# Machine-learning estimates (not simulated directly)

compound; space group; system; theory; remark; result
RbYb2F7; Cmmm; -; ML-r²SCAN; -; hole mass 19.4 m₀
Ca3Ni2Ge4; #4; -; ML-HSE06; -; predicted band gap 0.00 eV
Zn0.34La0.33Mg0.21Al0.12O1.225 glass; -; -; ML-r2SCAN+rVV10; a learned potential made the glass; energy of formation -2.82 eV atom⁻¹
CdxMg1−xSe (x = 0.6875)/HgxCd1−xSe (x = 0.5) on In0.25Ga0.75Sb(001); -; -; ML-HSE06 + spin-orbit coupling; this method failed a lab check; VBO (Cd0.6875Mg0.3125Se − Hg0.5Cd0.5Se) -0.43 eV
NaMnO4·3H2O; #186; -; ML-r2SCAN and r2SCAN+rVV10; -; high-frequency dielectric constant 2.87
AlTiPaO6; #30; -; ML-HSE06; -; predicted band gap 4.31 eV
Au2(SeO3)2(SeO4); Cmc21; Co on Au's site; ML-HSE06; further charges may be stable; trap level Et − Ev (-1/0) 1.86 eV
Ba2Ag24BiIr3; #187; (11-21) facet; ML-r²SCAN; -; electron work function 3.93 eV
Ga7BN8; #8; Sn on the Ga site; ML-r2SCAN with HSE06 band edges; further charges may be stable; trap level Et − Ev (-1/0) 3.32 eV
YMn6Ge6; #191; -; ML-r2SCAN, quasi-harmonic to first order; -; mean linear thermal expansion coefficient at 300 K from r2SCAN 12.9 ppm/K
RuGe(BO3)2; #148; -; ML-r2SCAN+U and HSE06; -; total (electronic + ionic) dielectric constant 8.6
Sr5Ga6O14; #14; Fe on the Ga site, in the growth limit that most favours this defect; ML-r2SCAN with HSE06 band edges; further charges may be stable; defect formation energy E^f for a mid-gap Fermi level 0.24 eV
KCd2AcF8; I-4m2; -; ML-r²SCAN; -; hole mass 5.5 m₀
CsZn6Au3Te18; #162; -; ML-r2SCAN+rVV10; -; heat of formation -0.25 eV atom⁻¹
β-(AlxGa1−x)2O3 (x = 0.75)/β-Al0.25In0.25Ga1.5O3 on β-Ga2O3(001); -; -; an ML model of a dielectric-dependent hybrid + spin-orbit coupling; this method failed a lab check; VBO (β-Al1.5Ga0.5O3 − β-Al0.25In0.25Ga1.5O3) -0.28 eV
Zn0.43Si0.24Sn0.17In0.16O1.49 glass; -; -; ML-r2SCAN+rVV10; a learned potential made the glass; E 96 GPa